a-S-As-Se (11 at.% As and 7 at.% Se, balance S)
functional: ML-r2SCAN+rVV10
remark: a learned potential made the glass
formation energy: 0.1 eV/atom

amorphous Si92S8 oxide
functional: ML-r2SCAN+rVV10
remark: a learned potential made the glass
formation energy: -2.9 eV/atom

a-Se-Sb-Zn-Te (20 at.% Sb, 20 at.% Zn and 7 at.% Te, balance Se)
functional: ML-r2SCAN+rVV10
remark: a learned potential made the glass
formation energy: -0.3 eV/atom

amorphous tellurium tungsten oxide (W/(Te+W) = 0.26)
functional: ML-r2SCAN+rVV10
remark: a learned potential made the glass
formation energy: -1.4 eV/atom

amorphous Si58Ni24Zr11Ge7 oxide
functional: ML-r2SCAN+rVV10
remark: a learned potential made the glass
formation energy: -2.7 eV/atom

amorphous lutetium niobium oxide (Nb/(Lu+Nb) = 0.37)
functional: ML-r2SCAN+rVV10
remark: a learned potential made the glass
formation energy: -3.4 eV/atom

amorphous Si59Mg41 oxynitride with 8% N
functional: ML-r2SCAN+rVV10
remark: a learned potential made the glass
formation energy: -2.8 eV/atom

amorphous Na46Si23Al16B15 oxide
functional: ML-r2SCAN+rVV10
remark: a learned potential made the glass
formation energy: -2.7 eV/atom

amorphous silicon hafnium tungsten oxide (Hf/(Si+Hf+W) = 0.41, W/(Si+Hf+W) = 0.09)
functional: ML-r2SCAN+rVV10
remark: a learned potential made the glass
formation energy: -3.1 eV/atom

amorphous zinc magnesium tungsten gallium oxide (Mg/(Zn+Mg+W+Ga) = 0.26, W/(Zn+Mg+W+Ga) = 0.11, Ga/(Zn+Mg+W+Ga) = 0.08)
functional: ML-r2SCAN+rVV10
remark: a learned potential made the glass
formation energy: -2.1 eV/atom

amorphous indium germanium magnesium oxide (Ge/(In+Ge+Mg) = 0.34, Mg/(In+Ge+Mg) = 0.12)
functional: ML-r2SCAN+rVV10
remark: a learned potential made the glass
formation energy: -1.9 eV/atom

amorphous S50Mo24Te26
functional: ML-r2SCAN+rVV10
remark: a learned potential made the glass
formation energy: -0.4 eV/atom

a-AlBaZrLaON (25.2 at.% Al, 10 at.% Ba, 5.2 at.% Zr, 3 at.% La, 44.1 at.% O and 12.4 at.% N)
functional: ML-r2SCAN+rVV10
remark: a learned potential made the glass
formation energy: -2.9 eV/atom

amorphous Hf72W10Ti9Nb9 oxide
functional: ML-r2SCAN+rVV10
remark: a learned potential made the glass
formation energy: -3.4 eV/atom

a-AlHfZrON (18.1 at.% Al, 10.3 at.% Hf, 8.5 at.% Zr, 60 at.% O and 3.2 at.% N)
functional: ML-r2SCAN+rVV10
remark: a learned potential made the glass
formation energy: -3.4 eV/atom

amorphous aluminum phosphorus zinc lanthanum oxide (P/(Al+P+Zn+La) = 0.2, Zn/(Al+P+Zn+La) = 0.12, La/(Al+P+Zn+La) = 0.05)
functional: ML-r2SCAN+rVV10
remark: a learned potential made the glass
formation energy: -2.9 eV/atom